As discussed, the ML-estimated shear modulus of Lu2MnIn2MoO10 is 61 gigapascals.

Here, Al0.95Si0.05 has an ML-estimated rigidity modulus of 31.8 GPa.

% SrEr2Ga2O7: ML-estimated shear modulus = 69 gigapascals